Estimates for ideal, clean interfaces

## P63/mmc Nb2AlC(0001) on I41/amd MoB(001)
estimated r²SCAN+rVV10 results
interface separation energy: 5.7 J/m2

## Pnma LaYO3(110) on P63mc AlN(10-10)
estimated r²SCAN+rVV10 results
interface separation energy: 1.97 J/m2

## Fd-3m LaPt2(110) on P63/mmc Nb2AlC(0001)
estimated r²SCAN+rVV10 results
interface separation energy: 4.15 J/m2

## film of Al3Sc(111) on Mo-terminated Mo3Si(001)
estimated r²SCAN+rVV10 results
remark: this method has passed no lab check, and failed one on pairs that react
work of interfacial separation per unit area: 3.1 J/m2

## I4/mmm NbPd3(001) on I4/mcm Ni2B(101)
estimated r²SCAN+rVV10 results
interface separation energy: 4.55 J/m2

## Ca(001) on PbO(001) (litharge structure)
estimated r²SCAN+rVV10 results
remark: this method failed a lab check: a work of adhesion's change between two substrates
work of interfacial separation per unit area: 0.46 J/m2

## monoclinic LuNbO4(110)/cubic Na3OCl(100) interface
estimated r²SCAN+rVV10 results
interface separation energy: 1.69 J/m2

## tetragonal BiOF(001)/cubic GeTe(100) interface
estimated r²SCAN+rVV10 results
interface separation energy: 0.36 J/m2

## R-3m KLaO2(0001) on P-3m1 SrMg2As2(0001)
estimated r²SCAN+rVV10 results
interface separation energy: 0.25 J/m2

## rhombohedral LaAlO3(11-20)/orthorhombic CaTiO3(001) interface
estimated r²SCAN+rVV10 results
interface separation energy: 3.36 J/m2

## cubic SrF2(110)/tetragonal SrHBr(001) interface
estimated r²SCAN+rVV10 results
interface separation energy: 0.2 J/m2

## cubic NbRh3(110)/cubic ZrMo2(110) interface
estimated r²SCAN+rVV10 results
interface separation energy: 5.78 J/m2